Surrogate-model predictions

Compound & Functional & Remark & Work of separation [J/m²] \\
\hline
Pb(001) on ZrO2-ended BaZrO3(001) (cubic perovskite structure) & ML-estimated r2SCAN+rVV10 & this method failed a lab check: a work of adhesion's change between two substrates & 0.53 \\